amorphous Ca0.8Zr0.2O1.2 on GaN by ML-r²SCAN with hybrid band edges (remark: a learned potential made the glass; this method failed a lab check) → ΔE_c (barrier for electrons) 1.3 eV
tetragonal Sr8ScCu8As16Rh7 (space group I-4m2, #119) by ML-DFT-r2SCAN → intrinsic resistivity at 300 K 71 uOhm cm
hexagonal RhTe (10-11)/cubic Mo3Ga (110) stack by ML-r²SCAN+rVV10 (remark: this method failed a lab check) → ideal work of separation (W_sep) 3.7 J m-2
orthorhombic HfZn4Sn2BiRh4 (space group Pmn21, #31) by ML-DFT-r2SCAN → intrinsic resistivity at 300 K 42 uOhm cm
Be3La on amorphous Al2O3 with 4.5 O/nm² between them by ML-DFT-r2SCAN (remark: a learned potential made the glass) → unrelaxed W_sep 2.6 J m-2
triclinic Sr2Co3O8 (space group P-1, #2) by ML-r²SCAN+U → ΔE_f -1.7 eV atom⁻¹
trigonal Sc3GaN (space group P3m1, #156) by ML-DFT-r2SCAN → shear modulus of elasticity 75 GPa
orthorhombic SrZrSeS2 (space group Pnma, #62) by ML-DFT-HSE06 → ΔE_f -1.9 eV atom⁻¹
monoclinic AgCrZrS4 (space group P2, #3) by ML-GW (G₀W₀@r²SCAN) → predicted VBM–CBM gap 1.6 eV
a-Sn–Zn–Al–Ga–O (17.6 at.% Sn, 13.7 at.% Zn, 5.9 at.% Al, 2 at.% Ga and 60.8 at.% O) by ML-r²SCAN+rVV10 (remark: a learned potential made the glass) → ρ 5.8 g/cm^3
a-GeSiSe (atomic ratio Ge:Si:Se = 31:40:29) by ML-DFT-r2SCAN (remark: a learned potential made the glass) → static k value 14
monoclinic Na2Mn(CO3)(PO4) (space group P21/m, #11) by ML-r²SCAN+U → effective mass of a hole (m*_h) 6 m_e
trigonal ErVO4 (space group P321, #150), (21-31) slab by ML-RPBE → energy of hydrogen adsorption with the revised Perdew–Burke–Ernzerhof (RPBE) functional -0.4 eV
monoclinic SnV(AsO4)2 (space group P21/m, #11) by ML-r²SCAN+U → predicted VBM–CBM gap 0.6 eV
Co3W/Al2O3 interface by ML-DFT-r2SCAN (remark: a learned potential made the glass) → unrelaxed W_sep 1.8 J m-2
Ta2P (space group P3m1) by ML-DFT-r2SCAN → intrinsic resistivity at 300 K 62 uOhm cm
PbTe3 (space group P4/mmm), (001) surface by ML-r²SCAN+rVV10 → specific surface energy 0.3 J m-2
Zr5Ta3V3Pt5 (space group P4/mmm) by ML-DFT-r2SCAN → predicted VBM–CBM gap 0.0 eV
Fe2Ni4H (space group Cmmm) by ML-DFT-r2SCAN → B_0 198 GPa
monoclinic Na3PaGe2S6 (space group C2/m, #12) by ML-GW (G₀W₀@r²SCAN) → predicted VBM–CBM gap 2.6 eV
Fr3(TeO3)Br (space group P3) by ML-r²SCANh → predicted VBM–CBM gap 4.7 eV
ZrH on GaAs(001) by ML-DFT-r2SCAN → interface energy -0.5 J m-2
rhombohedral ordered FrI0.5Cl0.5 (space group R-3m, #166) by ML-DFT-HSE06 → predicted VBM–CBM gap 4.6 eV
crystalline W3Ta on amorphous ZrO2 with 7 O/nm² between them by ML-DFT-r2SCAN (remark: a learned potential made the glass; this method failed a lab check) → WF_eff 4.1 eV